None of the values below was calculated or measured; each is a machine-learned estimate of what the named method would yield. Some random noise has been added.

We consider a Sc–Cl defect pair (Scᵢ–Clᵢ) in Si₂N₂O (disilicon dinitride oxide) (Cmc2₁, no. 36), for which the surrogate HSE06 pairing energy (energy released on pairing) for neutral defects is about 5.3 eV.
The surrogate r²SCAN prediction for the separation energy per unit area (after relaxation, impurity kept on the side that minimizes the energy) of an interface holding an amount of carbon equivalent to 0.86 ML between Ag(111) and W-terminated WC(0001) (remark: not checked against measurements) is about 1.58 J m⁻².
Checked the surrogate HSE06 interstitial detachment energy (cost of moving the added interstitial far from the cluster, all species neutral) for an interstitial vanadium atom attached to a complex of one vacancy and three C on adjoining lattice sites in Si and got 3.96 eV.
The surrogate HSE06 result for the binding energy (positive if they attract) (between neutral defects) of Na on Ga's site next to interstitial Ag in InGaZnO4 (P2/m, an ordered alloy) is 3.6 eV.
Property: work of adhesion (energy per area to part the interface into relaxed surfaces, leaving the impurity where the energy is lower); system: the Ir(001)-on-Ni2Si(210) interface carrying hydrogen at an areal density of 8.1 nm^-2 (remark: this method has passed no lab check, and failed one on pairs that react); surrogate r2SCAN+rVV10 value: 3.59 J m⁻².
The incremental interstitial binding energy obtained with surrogate HSE06 for an interstitial tungsten atom held at a dopant-vacancy complex of composition Zn3V in diamond-cubic Ge (Fd-3m) (remark: all defects neutral) is 2.5 eV.
Surrogate r2SCAN+rVV10 predicts the relaxed adhesion energy (work per area to split the interface, minimized over which surface keeps the impurity) for In(101) bonded to tetragonal zirconia-type HfO2(101) with 6.2 sulfur atoms per square nanometre in between (remark: this method failed a lab check: a work of adhesion's change between two substrates) to be 0.50 J m⁻².
The binding energy for neutral defects (energy cost of separating the pair) that surrogate HSE06 assigns to the Ga$_{Ge}$–Br$_{Ge}$ pair in diamond-cubic germanium (Fd-3m, cubic) is about 1.37 eV.
